Estimates for ideal, clean interfaces

AlAs(111)A [F-43m]/KPrTe2(0001) [R-3m] interface / surrogate r²SCAN+rVV10 / work per unit area to separate the interface into two free surfaces: 0.3 J m-2
I4/mmm TiAl3(001) on I41/a ZrGeO4(001) / surrogate r²SCAN+rVV10 (remark: this method failed a lab check: work of separation) / work per unit area to separate the interface into two free surfaces: 1.7 J m-2
V2AlC(0001) [P63/mmc]/Pt(110) [Fm-3m] interface / surrogate r²SCAN+rVV10 / work per unit area to separate the interface into two free surfaces: 5.8 J m-2
Be(0001) coating on YSi(111) (CrB type) / surrogate r²SCAN+rVV10 (remark: this method has passed no lab check, and failed one on pairs that react) / reversible work per unit area to separate the interface into two free surfaces: 2.1 J m-2
YbHg(110) [Pm-3m]/MnPt(001) [P4/mmm] interface / surrogate r²SCAN+rVV10 / work per unit area to separate the interface into two free surfaces: 2.4 J m-2
ZrS(001) [P4/nmm]/CuAl2(211) [I4/mcm] interface / surrogate r²SCAN+rVV10 / work per unit area to separate the interface into two free surfaces: 1 J m-2
SrPd5(11-21) [P6/mmm]/InTaO4(010) [P2/c] interface / surrogate r²SCAN+rVV10 (remark: this method failed a lab check: work of separation) / work per unit area to separate the interface into two free surfaces: 1.5 J m-2
V(110) [Im-3m]/MgAg(111) [Pm-3m] interface / surrogate r²SCAN+rVV10 / work per unit area to separate the interface into two free surfaces: 2.8 J m-2
CaWO4(001) [I41/a]/AlGaN2(100) [Pmc21] [wurtzite (11-20)] interface / surrogate r²SCAN+rVV10 / work per unit area to separate the interface into two free surfaces: 2.4 J m-2
PdTe2(0001) [P-3m1]/Mg2NF(101) [I41/amd] interface / surrogate r²SCAN+rVV10 (remark: this method failed a lab check: work of separation) / work per unit area to separate the interface into two free surfaces: 0.5 J m-2
F-43m ZrCoBi(110) on Pnma LaLuO3(001) / surrogate r²SCAN+rVV10 / work per unit area to separate the interface into two free surfaces: 2.1 J m-2
MnPd(110) [P4/mmm]/PdTe2(0001) [P-3m1] interface / surrogate r²SCAN+rVV10 / work per unit area to separate the interface into two free surfaces: 1.8 J m-2
TmIn3(110) [Pm-3m]/MgSe(100) [Fm-3m] interface / surrogate r²SCAN+rVV10 (remark: this method failed a lab check: work of separation) / work per unit area to separate the interface into two free surfaces: 0.8 J m-2
ScGe2(010) [Cmcm]/TlSbTe2(01-12) [R-3m] interface / surrogate r²SCAN+rVV10 (remark: this method failed a lab check: work of separation) / work per unit area to separate the interface into two free surfaces: 1.5 J m-2
Rb2TeCl6(100) [Fm-3m]/Ag2BaSnSe4(001) [I222] interface / surrogate r²SCAN+rVV10 / work per unit area to separate the interface into two free surfaces: 0.4 J m-2
Ag3PS4(010) [Pmn21]/MgI2(0001) [P-3m1] interface / surrogate r²SCAN+rVV10 / work per unit area to separate the interface into two free surfaces: 0.2 J m-2
Fm-3m Co2FeSi(111) on Fm-3m Co2MnSi(111) / surrogate r²SCAN+rVV10 / work per unit area to separate the interface into two free surfaces: 6.2 J m-2
NiAl(110) coating on TiO2(101) (rutile structure) / surrogate r²SCAN+rVV10 (remark: this method failed a lab check: a work of adhesion's change between two substrates) / reversible work per unit area to separate the interface into two free surfaces: 1.2 J m-2
Pnnm CrB4(100) on Pm-3m ScRh3(100) / surrogate r²SCAN+rVV10 / work per unit area to separate the interface into two free surfaces: 6.1 J m-2
Gd2BiO2(001) [I4/mmm]/YScO3(001) [Pnma] interface / surrogate r²SCAN+rVV10 (remark: this method failed a lab check: work of separation) / work per unit area to separate the interface into two free surfaces: 1.8 J m-2
CaF2(110) [Fm-3m]/CaZnF4(001) [I41/a] interface / surrogate r²SCAN+rVV10 / work per unit area to separate the interface into two free surfaces: 0.7 J m-2
MoO2(10-1) [P21/c]/Nb(111) [Im-3m] interface / surrogate r²SCAN+rVV10 / work per unit area to separate the interface into two free surfaces: 3.4 J m-2
Ho(10-10) [P63/mmc]/Nb4AlC3(0001) [P63/mmc] interface / surrogate r²SCAN+rVV10 / work per unit area to separate the interface into two free surfaces: 3.5 J m-2
CoAl(110) on Ta-ended Ta2B(001) (CuAl2 structure) / surrogate r²SCAN+rVV10 (remark: this method has passed no lab check, and failed one on pairs that react) / reversible work per unit area to separate the interface into two free surfaces: 4.5 J m-2